Estimates, from a fitted model

# ML-estimated lattice constant a [nm]; ML-estimated room-temperature thermal conductivity [W/(m K)]; ML-estimated elastic modulus E [GPa]; ML-estimated formation energy [eV/atom]
Co1 Mo1 Ti1 V1 (No. 229) 0.563 38.3 260 -0.24
SrCaGa4 (F-43m) 0.477 20.4 80 -0.46
Ag3.5Li1.5TlS4 (No. 137) 0.501 0.52 36 -0.44
Al1 Ho3 O1 (No. 221) 0.470 17.4 150 -1.5
As1 Ce1 Co1 N1 (No. 129) 0.380 5.4 160 -1.1
In0.66Pd0.8788S0.0272Au0.434 (Pm-3m) 0.506 29.3 100 -0.48
Mn4 Nd1 Si8 (No. 139) 0.67 6.2 250 -0.38
Ca1 Cr1 F6 K1 (No. 163) 0.65 2.16 59 -3.4